crystal; space group; theory; result
SnTiO3; R-3; ML-r²SCAN+U; estimated gap slope with log volume 4.47 eV
Tl3SbSe; C2/c; ML-r²SCAN+rVV10; volume 32.1 Å³/atom
Ga4Pt6Sc; P-6m2; ML-DFT-r2SCAN; elastic constant (C12) 162 GPa
NaK2YBr6; P21/c; ML-r²SCAN+rVV10; estimated least direct gap with spin-orbit coupling 4.82 eV